These calculated values have been blurred a little, so none is exact

[approximate HSE] 4H-silicon carbide, substitutional germanium on the silicon site complexed with a missing carbon atom: double donor level (2+/+) above Ev = 1.94 eV
[approximate HSE] cubic Y2O3 (Ia-3), F on O's site next to interstitial O (remark: the host may rearrange around F_O–O_i(+1); F_O–O_i(-1) has rearranged away from the named sites): transition level (+/-) above Ev = 1.27 eV